Properties predicted by machine learning for real and hypothetical materials

At the ML-r2SCAN with HSE06 band edges level, interstitial H in Si2ON2 (space group Cmc21) (in the growth that favours it most) (remark: further charges may be stable) shows a formation energy with Fermi level at valence band top (charge +1) of -1.24 eV.